Panel (b): Be0.1Mg0.9O, room-temperature ML-estimated static dielectric constant ε_s 10.2. Panel (b): ZnTcO3, room-temperature ML-estimated static dielectric constant ε_s 21.0.